BaHg2MgSe4 (space group Cmme); ML-r²SCAN+rVV10; formation energy -1.07 eV per atom